Surrogate-model predictions (not first-principles results)

Q: What does ML-r²SCAN give for Rh2GaB2 (space group Cmmm, orthorhombic)?
A: The Debye velocity is 2.91 km/s.

Task: estimate the ML-r²SCAN result for KZn2Al (space group Cmcm, orthorhombic).
Answer: interband ε2 at 5 eV 2.68

Q: What does ML-r²SCAN give for MgAl2GaPd2 (space group P-42m)?
A: The predicted fundamental gap including spin–orbit effects is 0.00 eV.

Task: estimate the ML-r²SCAN result for Zr3Pd2Cu (space group P4/mmm, tetragonal).
Answer: interband ε2 at 0.5 eV 98

Q: What does ML-r2SCAN+rVV10 give for Pb6LaO7Br (space group Cmcm)?
A: The elastic modulus is 41.8 GPa.

Task: estimate the ML-r²SCAN result for MgGeSbP (space group I212121, orthorhombic) (at 300 K).
Answer: tunnelling contribution as a percentage of thermal conductivity 0.7

Q: What does ML-r2SCAN+U give for La2AlCr2GaO12 (space group P-6m2, hexagonal)?
A: The saturation magnetisation μ_0M_s is 0.006 T.

Task: estimate the ML-r²SCAN result for ZnRh2Sn4 (space group C2/m, monoclinic).
Answer: frequency of the highest phonon mode 222 cm-1

Task: estimate the ML-HSE result for LiCu2AgO4 (space group Cmm2, orthorhombic).
Answer: predicted smallest direct band-gap energy Eg,dir 1.84 eV

Task: estimate the ML-r²SCAN result for MgRhZn (space group Imma, orthorhombic).
Answer: C13 95 GPa

Q: What does ML-r²SCAN give for Na2Cu4S3 (space group C2, monoclinic) (at 300 K)?
A: The isochoric heat capacity per unit volume is 2.25 MJ/(m³ K).

Task: estimate the ML-r²SCAN result for Be3Hg3Se7 (space group P21, monoclinic) (at 300 K).
Answer: tunnelling contribution as a percentage of thermal conductivity 18.2